{"compound": "iron hafnium niobium oxide FeHf2NbO8", "space_group": "Amm2", "method": "ML-r2SCAN+U, with PBEsol+U's ε∞", "static permittivity": 47.6}
{"compound": "intermetallic Nb4Cr (321)", "space_group": "I4/m", "method": "ML-r²SCAN", "work function [eV]": 3.82}